| compound | symmetry | functional | estimated band gap [eV] |
|---|---|---|---|
| monoclinic Zr3Ge3Sb4Os2Pt4 | No. 8 | ML-DFT-HSE06 | 0.56 |